These calculated values have been blurred a little, so none is exact

With approximate HSE06, we obtain for the Sc-Sc pair (Sc_Al–Sc_Al) in aluminum nitride (AlN) a (-/0) charge transition level above the VBM of 5.28 eV.

Calculations on F on O's site next to N on O's site in monoclinic HfO2 (P21/c) with approximate HSE06 yield a (0/3+) charge transition level above the VBM of 1.25 eV.

With approximate HSE06, we obtain for the vacancy-P pair (V_C–P_C) in 4H-silicon carbide a (+/2+) charge transition level above the VBM of 0.67 eV.

Calculations on the O-Ge pair (O_i–Ge_Si) in beta-silicon nitride with approximate HSE06 (remark: the host may rearrange around Ge_Si–O_i(-2)) yield a (2-/0) charge transition level above the VBM of 2.59 eV.

With approximate HSE06, we obtain for the Cl-C pair (Cl_O–C_O) in monoclinic zirconia (remark: the host may rearrange around C_O–Cl_O(+7); C_O–Cl_O(+7) may not be converged; a level of C_O–Cl_O may be missing) a (4+/7+) charge transition level above the VBM of 2.28 eV.

With approximate HSE06, we obtain for the Y-F pair (Y_Hf–F_O) in HZO (HfZrO4) (Pc, #7) (an ordered alloy) a (2-/0) charge transition level above the VBM of 5.25 eV.

With approximate HSE06, we obtain for a Mg-for-Si substitution (Mg_Si) in quartz (silica) (P3_221, #154) (remark: the host may rearrange around Mg_Si(+1); a lower state of Mg_Si(+1) may be missing; the host may rearrange around Mg_Si(0)) a (0/+) charge transition level above the VBM of 1.35 eV.

Calculations on the Zn-Ge pair (Zn_Si–Ge_Si) in silicon (Si) with approximate HSE06 yield a (0/+) charge transition level above the VBM of -0.16 eV.